Values estimated by a neural network (not first-principles results):

According to ML-r2SCAN+rVV10 with HSE06 band edges, the cubic CoGa(110)/monoclinic GdTaO4(001) contact (remark: this method failed a lab check; 4f levels left out) has a barrier height ΦBn of 1.4 eV.